These calculated values have been blurred a little, so none is exact

* alpha-Al2O3 (R-3c), silicon on the aluminum site next to a vacant aluminum site: approximate HSE06 (remark: Si_Al–v_Al can rearrange into a lower defect) CBM-referenced depth of ε(-1/-2) 6.52 eV
* monoclinic HfO2, Sn at a site normally held by Hf next to one H atom in an interstitial position: approximate HSE06 E(+1/-1) − E_VBM 4.25 eV
* alpha-GaN, P-on-N substitution next to substitutional Ge on the Ga site: approximate HSE06 binding energy (positive if they attract) (Fermi level at the valence band's top) 0.32 eV
* HfZrO4 (Pc), Sr_Hf-V_O pair, an ordered alloy: approximate HSE06 (remark: the host may rearrange around Sr_Hf–v_O(+2)) transition level below conduction band (+2/0) 4.5 eV
* 4H-carborundum (P6<sub>3</sub>mc, #186), pair made of a vanadium-on-Si substitution and a Sc-on-Si substitution: approximate HSE06 hybrid DFT acceptor ionization energy (0/1-) 1.28 eV
* m-ZrO2, Si on Zr's site next to interstitial H: approximate HSE06 energy lowering upon pairing, Si_Zr(0) + H_i(+1) → Si_Zr–H_i(+1) 1.04 eV